Neural-network predictions (not first-principles results)

With ML-r²SCAN+rVV10, we obtain for 2L-Cd2Al2Te5 (remark: this method failed a lab check) a work of separation of 0.247 J/m².
Calculations on interstitial H in AgAl3As2Se2 (P-4m2) (in the growth that favours it most) with ML-r²SCAN with HSE06 band edges (remark: further charges may be stable) yield a formation energy with Fermi level in mid gap of 1.74 eV.
Calculations on BaBi8O (P4/mmm) with ML-r2SCAN yield a formation energy of -0.41 eV per atom.
Calculations on Al4C3(0001) on top of CdP2(110) with ML-r²SCAN+rVV10 (remark: this method failed a lab check) yield a work of separation of 0.59 J/m².
Calculations on Pt2InSi2 (No. 139) with ML-r2SCAN yield a bulk modulus of 144 GPa.
Calculations on the (101) surface of Ac2GaTe (Cmcm) with ML-r2SCAN yield a work function of 2.87 eV.
With ML-r2SCAN, we obtain for NbRu4Al3 (No. 47) a shear modulus of 118 GPa.
Calculations on the Nb3Ir/GaAs(001) interface with ML-r²SCAN with HSE06 band edges (remark: this method failed a lab check) yield an electron barrier of 0.58 eV.
With ML-r2SCAN, we obtain for Tl3Co in contact with a-Al2O3 (remark: a learned potential made the glass) a unrelaxed work of separation of 0.31 J/m².
With ML-r2SCAN, we obtain for crystalline Cr3Be in contact with a-ZrO2 (remark: a learned potential made the glass; this method failed a lab check) an effective work function of 3.92 eV.
With ML-HSE06, we obtain for Te_Sb in Ca3Ga3SbSi2O14 (No. 150) (remark: further charges may be stable) a transition level above valence band (+1/0) of 4.31 eV.
With ML-r²SCAN+rVV10, we obtain for C4H6FLiN2 (No. 29) (remark: without LO-TO splitting) a highest zone-center phonon frequency of 3222 cm⁻¹.
Calculations on Hf2Mo3Si (No. 166) with ML-r2SCAN yield a plasma frequency of 4.47 eV.
Calculations on Cu2C6N5H4Br (Cc) with ML-r²SCAN+rVV10 yield a mean electron effective mass of 4.5 electron masses.
Calculations on ordered CaZrGe1.75Si0.25O7 (No. 1) (at a temperature of 300 K) with ML-r2SCAN yield an isotopically pure lattice thermal conductivity of 1.57 W/(m K).
With ML-HSE06 + spin-orbit coupling, we obtain for InAs/MgS0.1875Se0.75Te0.0625 on GaAs0.125Sb0.875(001) (remark: this method failed a lab check) a hole barrier from the first layer into the second of 1.44 eV.